These calculated values have been blurred a little, so none is exact

| compound | space group | system | method | remark | result |
|---|---|---|---|---|---|
| ferroelectric orthorhombic HfO$_{2}$ | - | pair made of a Ta-on-Hf substitution and a C-on-O substitution ($\mathrm{Ta_{Hf}}$–$\mathrm{C_{O}}$) | approximate HSE06 | C_O–Ta_Hf(+7) may not be converged; the host may rearrange around C_O(+6); C_O(+6) may not be converged | pairing energy (($\mathrm{C_{O}}$-$\mathrm{Ta_{Hf}}$)$^{7+}$ from $\mathrm{C_{O}}^{6+}$ + $\mathrm{Ta_{Hf}}^{+}$, positive = bound) -2.04 eV |
| 4H-SiC | P6$_{3}$mc | pair made of N in an interstitial position and a N-on-C substitution ($\mathrm{N_{i}}$–$\mathrm{N_{C}}$) | approximate HSE06 | N_i can rearrange into a lower defect | pairing energy (neutral pair from neutral constituents, positive = bound) 2.97 eV |
| wurtzite GaN | P63mc | In on Ga's site next to Mn on Ga's site | approximate HSE06 | - | charge-state transition level (2+/+) referenced to the VBM 0.54 eV |